AlAs0.1875Sb0.8125/In0.4375Al0.5625As0.5Sb0.5 on InAs(001) by ML-HSE06 + SOC (remark: this method failed a lab check) → conduction band step from AlAs0.1875Sb0.8125 to In0.4375Al0.5625As0.5Sb0.5 -0.3 eV
interface of GaAs0.5Sb0.5 with In0.625Ga0.375As0.5625Sb0.4375 (substrate: GaSb(001)) by ML-HSE06 + SOC (remark: this method failed a lab check) → conduction band step from GaAs0.5Sb0.5 to In0.625Ga0.375As0.5625Sb0.4375 -0.2 eV
interface of Al0.75Ga0.25P with In0.375Al0.625As (substrate: InAs(001)) by ML-HSE06 + SOC (remark: this method failed a lab check) → conduction band step from Al0.75Ga0.25P to In0.375Al0.625As 0.3 eV
interface of Al0.375Ga0.625As with In0.6875Ga0.3125As0.3125P0.6875 (substrate: Ge(110)) by ML-HSE06 + SOC (remark: this method failed a lab check) → conduction band step from Al0.375Ga0.625As to In0.6875Ga0.3125As0.3125P0.6875 -0.4 eV
interface of MgS0.5625Se0.4375 with Al0.1875Ga0.8125P0.5Sb0.5 (substrate: GaAs(001)) by ML-HSE06 + SOC (remark: this method failed a lab check) → conduction band step from MgS0.5625Se0.4375 to Al0.1875Ga0.8125P0.5Sb0.5 -0.1 eV
Zn0.4375Cd0.5625Se/ZnSe0.4375Te0.5625 on InAs0.5P0.5(001) by ML-HSE06 + SOC (remark: this method failed a lab check) → conduction band step from Zn0.4375Cd0.5625Se to ZnSe0.4375Te0.5625 0.7 eV
interface of InSb with GaAs0.375P0.625 (substrate: GaAs(001)) by ML-HSE06 + SOC (remark: this method failed a lab check) → conduction band step from InSb to GaAs0.375P0.625 0.6 eV
interface of Al0.875Ga0.125As0.75Sb0.25 with In0.25Al0.0625Ga0.6875As (substrate: InP(110)) by ML-HSE06 + SOC (remark: this method failed a lab check) → conduction band step from Al0.875Ga0.125As0.75Sb0.25 to In0.25Al0.0625Ga0.6875As -0.8 eV
interface of Zn0.625Cd0.375Se with In0.75Ga0.25As0.9375P0.0625 (substrate: GaAs0.625P0.375(001)) by ML-HSE06 + SOC (remark: this method failed a lab check) → conduction band step from Zn0.625Cd0.375Se to In0.75Ga0.25As0.9375P0.0625 -0.3 eV
interface of In0.1875Al0.1875Ga0.625As0.5Sb0.5 with In0.25Ga0.75Sb (substrate: GaSb(001)) by ML-HSE06 + SOC (remark: this method failed a lab check) → conduction band step from In0.1875Al0.1875Ga0.625As0.5Sb0.5 to In0.25Ga0.75Sb 0.2 eV
interface of Zn0.6875Mg0.3125S with In0.5Ga0.5P (substrate: ZnSe(001)) by ML-HSE06 + SOC (remark: this method failed a lab check) → conduction band step from Zn0.6875Mg0.3125S to In0.5Ga0.5P -0.2 eV
interface of In0.625Al0.375As0.5P0.5 with In0.5625Al0.4375As (substrate: InP(001)) by ML-HSE06 + SOC (remark: this method failed a lab check) → conduction band step from In0.625Al0.375As0.5P0.5 to In0.5625Al0.4375As -0.1 eV